All values below are estimates from a machine-learned model of what the named method would give, not calculations or measurements. Some random noise has been added.

The predicted complex binding energy for neutral pair from neutral constituents (positive if bound) for Cr on Ge's site next to In on Ge's site in zinc-blende SiGe (F-43m, an ordered alloy), using ML-predicted hybrid DFT (HSE06), is about 0.40 eV.
Evaluating the interfacial dopant segregation energy for an interface between Au (fcc) and Ge (001) containing Se substituting for Ge (remark: an idealized interface) with ML-predicted DFT (r2SCAN) gives about -1.8 eV.
Estimated binding energy (positive if they attract) (between neutral defects) for the C–Ni complex (C_Ge–Ni_i) in zinc blende Si0.5Ge0.5 (an ordered alloy) (ML-predicted hybrid DFT (HSE06)): 0.1 eV.
System: the Mo3Ge/Si (001) interface with Bi occupying one Si site (remark: an idealized interface); functional: ML-predicted DFT (r2SCAN); interface segregation energy (referenced to the dopant inside the semiconductor, negative if the best interface site attracts it): -1.13 eV.
The table lists the ML-predicted DFT (r2SCAN) interfacial segregation energy for a substitutional S atom at an interface site in the Sr/SiGe (001) stack (remark: an idealized interface) as about -4.7 eV.
Using ML-predicted hybrid DFT (HSE06), we find that the binding energy for neutral defects (positive if bound) for Ta on Ga's site next to interstitial Ru in zinc-blende GaP (F-43m) is 1.65 eV.
Checked the ML-predicted r²SCAN+rVV10 work of separation after relaxation for V (110)/Ti5Si3 (10-10) with Cr at a dose of 7.9e14 cm^-2 between film and substrate (remark: this method has passed no lab check, and failed one on pairs that react) and got 4.2 J m⁻².
Next is a Mn–Ru defect pair (Mnᵢ–Ruᵢ) in m-hafnia, where ML-predicted hybrid DFT (HSE06) puts the binding energy (positive if they attract) (between neutral defects) at 0.6 eV.
If ML-predicted DFT (r2SCAN) is used for substitutional Zn on the Si site located at the Si (110)/LaGe boundary (remark: an idealized interface), the resulting bulk-to-interface transfer energy (dopant energy at the best interface site minus that in the semiconductor) is about -1.8 eV.
